Learned estimates of DFT results for real and hypothetical materials.

[ML-r²SCAN] DyCuGa (space group No. 62): permittivity at 633 nm (ε2) = 14.7
[ML-r²SCAN] Ca₂Pd₃PtIn₄ (space group No. 115): permittivity at 633 nm (ε2) = 10.0
[ML-r²SCAN] Sc₂Zn₁₆Mg (space group No. 160): permittivity at 633 nm (ε2) = 30.1
[ML-r²SCAN] BaCu₃Sn₂ (space group No. 12): permittivity at 633 nm (ε2) = 13.8
[ML-r²SCAN] Ba₃InNi₄Pd (space group No. 14): permittivity at 633 nm (ε2) = 15.7
[ML-r²SCAN] Sc₅Ta₆N₁₂ (space group No. 166): permittivity at 633 nm (ε2) = 6.3
[ML-r²SCAN] Ni₈Ir₅Rh₃₅ (space group No. 109): permittivity at 633 nm (ε2) = 34.2
[ML-r²SCAN] CsAgTe₂ (space group No. 65): permittivity at 633 nm (ε2) = 3.7